Within ML-r2SCAN+rVV10, PdAsSe3 [C2/m] is found to have an elastic constant (C11) of 47 GPa.
Within ML-r2SCAN+U, Sn4V(PO4)6 [R-3] is found to have an elastic constant (C11) of 147 GPa.
Within ML-r2SCAN+U, W3Cr10Sr15Se2O45 [P-3m1] is found to have an elastic constant (C11) of 297 GPa.
Er3Pd7P4 [C2/m] was studied in ML-r2SCAN, where its elastic constant (C11) equals 215 GPa.